Estimates from a network trained on simulations for possibly hypothetical materials (not simulated directly).

When InAs0.1875P0.8125/Zn0.375Mg0.625Se0.875Te0.125 on InP(001) is calculated with ML-HSE06 + SOC (remark: this method failed a lab check), the electron barrier from the first layer into the second is 0.68 eV.
We ran ML-r²SCAN+rVV10 on InSeI [Pmn21] and found that its shear modulus is 9.1 GPa.
We ran ML-r²SCAN on the neutral N vacancy (VN) in Fe3PdN [P-4m2] (N-rich growth conditions) and found that its formation energy is 0.99 eV.
We ran ML-r²SCAN on 97SiO2-3TiO2 glass (mol%) (remark: a learned potential made the glass) and found that its formation energy is -2.92 eV/atom.
We ran ML-r²SCAN+rVV10 on O/V site exchange in VO5 [Cmcm] (charge: 0) and found that its energy to exchange two nearby atoms is 3.92 eV.
When GdB6 deposited on 4H-SiC(000-1) is calculated with ML-r²SCAN with HSE06 band edges (remark: this method failed a lab check; 4f levels left out), the electron barrier is 2.76 eV.
We ran ML-r²SCAN+rVV10 with HSE06 band edges on a film of Ir(111) on thortveitite-type Sc2Si2O7(111) and found that its electron barrier is 2.73 eV.
We ran an ML model of a dielectric-dependent hybrid + SOC on BaZr0.25Ti0.75O3/BaTiO3, strained to SrTiO3 (001) (remark: this method failed a lab check) and found that its hole barrier from the first layer into the second is -0.35 eV.
We ran ML-GGA-PBEsol on the (041) MgY8 surface [Cmcm] and found that its work function is 3.20 eV.
We ran ML-r²SCAN on Pt3AuP [R32] and found that its phonon-limited resistivity at 300 K is 25.3 μΩ cm.
We ran ML-r²SCAN on ScGaSiB2 [Pmmn] and found that its mean linear thermal expansion at 300 K is 10.0 ppm/K.
When LaIr2GeC [Cmcm] is calculated with ML-r²SCAN, the plasma frequency is 3.26 eV.
When amorphous Ge8Te59S33 is calculated with ML-r²SCAN+rVV10 (remark: a learned potential made the glass), the formation energy is 0.04 eV/atom.
We ran ML-r²SCANh on Mg2GaNbO6 [R3] (remark: without LO-TO splitting) and found that its highest zone-center phonon frequency is 789 cm-1.
When amorphous Nb67Cu33 oxide is calculated with ML-r²SCAN+rVV10 (remark: a learned potential made the glass), the Young's modulus is 71 GPa.
We ran ML-r²SCAN on 56ZnO-44GeO2 glass (mol%) (remark: a learned potential made the glass) and found that its static dielectric constant is 10.7.